Learned estimates of DFT results for real and hypothetical materials (not calculations).

Calculations on Nb<sub>3</sub>Co (Pm-3n, No. 223) with ML-DFT (PBEsol) yield a magnetization M of 0.000 μ_B/atom. Calculations on Co<sub>2</sub>Ni<sub>2</sub>Ir (C2/m, No. 12) with ML-r2SCAN meta-GGA yield a K/G of 2.34. Calculations on Sn<sub>5</sub>GaBi<sub>2</sub> (Pbam, No. 55) with ML-r2SCAN+rVV10 yield a quasi-static Q<sub>LSPR</sub> (−ε<sub>1</sub>/ε<sub>2</sub>) at 633 nm of 1.35. Calculations on Pd5MnTe12 (C2/m) with ML-r2SCAN+rVV10 yield an atomization energy per atom of 3.42 eV atom⁻¹.